Q: What does ML-r2SCAN give for SrLaPt (P4/mmm)?
A: The mean imaginary dielectric constant ε₂ due to interband transitions at wavelengths of 800 to 2500 nm is 23.0.

Task: estimate the ML-r2SCAN+rVV10 shifted to the HSE06 gap result for Li3Tl10Rh3IBr21 (P-3m1).
Answer: Abbe value 10.4

Task: estimate the ML-r2SCAN result for Mn5Pd4Ga3 (P4/mmm).
Answer: min(E_non-FM) − EFM -68 meV per magnetic atom

Task: estimate the ML-r2SCAN+U shifted to the HSE06 gap result for TbSmCr2O8 (C2/m).
Answer: index of refraction at 589 nm 2.19

Q: What does ML-r2SCAN give for YTiNiCu (F-43m)?
A: The R_min at the reflectivity dip is 38.4 %.

Q: What does ML-r2SCAN give for HfFeRhSn (F-43m)?
A: The product of electrical resistivity ρ and carrier mean free path λ is 25.6 ×10⁻¹⁶ Ω m².

Task: estimate the ML-r2SCAN + spin-orbit coupling result for Ca2Sc3Bi2B2AsSe14 (C2/m).
Answer: valence-band spin-splitting energy 0.00 meV

Task: estimate the ML-r2SCAN shifted to the HSE06 gap result for AgNb3O8 (P-3m1).
Answer: ideal solar cell efficiency η (thickness L = 0.5 μm, direct absorption) 0.7 %

Q: What does ML-r2SCAN+rVV10 give for SiSnGeSe3 (P2) (at 300 K)?
A: The phonon thermal diffusivity is 0.95 mm²/s.

Task: estimate the ML-r2SCAN result for Sr2Ni2Au (Immm).
Answer: imaginary dielectric function ε2 (interband only) at 2 eV 15.2

Task: estimate the ML-r2SCAN result for Sr2YBP3Pt8 (I4mm).
Answer: ħω_p,min 1.83 eV

Task: estimate the ML-r2SCAN+rVV10 result for AgY5Se8 (F-43m) (at 300 K).
Answer: heat-capacity-weighted anharmonic linewidth (% of frequency) 2.10

Task: estimate the ML-r2SCAN result for Zr4InN3 (P63/mmc).
Answer: T_vis of a 10 nm film 19.8 %

Q: What does ML-r2SCAN give for TcZrO4 (P-1) (at 300 kelvin)?
A: The lattice thermal conductivity at a grain size of 100 nm is 6.7 W/m·K.

Task: estimate the ML-r2SCAN result for Hf3Mg2CrNiGe6 (I-4m2).
Answer: cohesion energy 4.54 eV atom⁻¹

Task: estimate the ML-r2SCAN+rVV10 result for K9Rb6Sb5S15 (Imm2).
Answer: cohesion energy 3.24 eV atom⁻¹

Q: What does ML-r2SCAN+rVV10 with HSE06 band edges give for F_W in WMnTe2Se2 (P-6m2) (in the growth environment that most promotes this defect) (remark: further charges may be stable)?
A: The defect formation energy at the valence band maximum (q = -1) is 2.93 eV.

Task: estimate the ML-r2SCAN result for K2LiVO4 (C2/m) (at 300 kelvin).
Answer: lattice thermal conductivity at a grain size of 100 nm 1.03 W/m·K

Task: estimate the ML-r2SCAN result for Y5CBi2Sb (P4/mmm).
Answer: shear sound velocity 2.34 km s⁻¹

Q: What does ML-r2SCAN give for Y2Cu2O5 (P42/m)?
A: The widest gap in the phonon density of states is 3 cm^-1.

Task: estimate the ML-r2SCAN result for Dy3O2F5 (Pnma).
Answer: elastic tensor component C11 206 GPa

Task: estimate the ML-r2SCAN result for Pd2In (I4/mmm).
Answer: optical dielectric constant (real part, 633 nm) -7.9

Task: estimate the ML-r2SCAN+rVV10 result for UVAg2Hg2F14 (P4/mmm).
Answer: R(550 nm) 7.7 %

Task: estimate the ML-r2SCAN result for SrSn2LaAu4 (R-3m).
Answer: reflectance dip wavelength 441 nm